C2/c ZnSiO3(100) on R-3m Ca2Pt3O8(0001) by ML-r2SCAN+rVV10 with HSE06 band edges => hole barrier from the film into the substrate -1.40 eV
SiTiO<sub>x</sub> glass (Si:Ti = 82:18) by an ML model of a learned potential => density (d) 2.32 g/cm3
ZrLiRbS<sub>3</sub> in P2<sub>1</sub>/m by ML-r2SCANh => clamped-ion dielectric permittivity ε(∞) 4.74
Ir<sub>3</sub>Ni<sub>5</sub>Tl<sub>2</sub>Mn<sub>5</sub>O<sub>30</sub> in Cm by ML-r2SCAN+U => bare plasma frequency ω<sub>pl</sub> 0.55 eV